Task: estimate the ML-r2SCAN, quasi-harmonic to first order result for CaSiO3 [R-3].
Answer: mean linear thermal expansion coefficient at 300 K from r2SCAN 7.8 ppm/K